Surrogate-model predictions (not simulated directly)

ML-r2SCAN predicts that LaNi4Si8 (I4/mmm, no. 139) has a lowest plasma frequency of 3.09 eV.
ML-r2SCAN+U predicts that CuFe3La2(PO4)6 (P1, no. 1) has a log moment slope with log volume of 0.04.